# Values estimated by a neural network (not simulated directly)

Task: estimate the ML-DFT (PBEsol) result for Hf2VFe2Co13 in Fd-3m.
Answer: ρ(300 K) 43.2 μΩ·cm

Q: What does ML-r2SCAN meta-GGA give for IrRhSi in P2<sub>1</sub>3?
A: The ρ(300 K) is 42.5 μΩ·cm.

Q: What does ML-r2SCAN meta-GGA give for ErRhSi in Pnma?
A: The ρ(300 K) is 46.0 μΩ·cm.

Task: estimate the ML-r2SCAN meta-GGA result for Pd<sub>2</sub>Au<sub>4</sub>Ga in I4/mmm.
Answer: ρ(300 K) 6.6 μΩ·cm

Q: What does ML-PBEsol + spin-orbit coupling give for WPt2 in Immm?
A: The ρ(300 K) is 16.8 μΩ·cm.

Q: What does ML-r2SCAN meta-GGA give for RuGa2 in P4/mmm?
A: The ρ(300 K) is 20.9 μΩ·cm.

Task: estimate the ML-DFT (PBEsol) result for MnSi in P4/mmm.
Answer: ρ(300 K) 18.7 μΩ·cm

Task: estimate the ML-r2SCAN meta-GGA result for PtCu<sub>2</sub> in Fm-3m.
Answer: ρ(300 K) 3.52 μΩ·cm

Task: estimate the ML-r2SCAN meta-GGA result for Ca<sub>2</sub>Zn<sub>5</sub>InCu<sub>5</sub>Sn<sub>4</sub> in C2/m.
Answer: ρ(300 K) 20.5 μΩ·cm

Task: estimate the ML-DFT (PBEsol) result for Sc<sub>4</sub>Ta<sub>7</sub>Ge<sub>6</sub> in Im-3m.
Answer: ρ(300 K) 84 μΩ·cm

Q: What does ML-r2SCAN meta-GGA give for HfZr<sub>4</sub>Co<sub>4</sub>Ge<sub>4</sub>C<sub>3</sub> in P-3m1?
A: The ρ(300 K) is 63 μΩ·cm.

Q: What does ML-r2SCAN meta-GGA give for TaAl2Cu5Mo7Pt in Pbam?
A: The ρ(300 K) is 34.0 μΩ·cm.

Q: What does ML-r2SCAN meta-GGA give for Al16SiSb15 in I-43m?
A: The ρ(300 K) is 42.7 μΩ·cm.

Task: estimate the ML-r2SCAN meta-GGA result for ScNb<sub>2</sub>N<sub>2</sub> in R-3m.
Answer: ρ(300 K) 31.0 μΩ·cm

Q: What does ML-r2SCAN meta-GGA give for Th<sub>3</sub>Pt<sub>2</sub>S in Immm?
A: The ρ(300 K) is 39.3 μΩ·cm.

Task: estimate the ML-r2SCAN meta-GGA result for Sr<sub>2</sub>Ni<sub>3</sub>In<sub>5</sub> in Ibam.
Answer: ρ(300 K) 39.2 μΩ·cm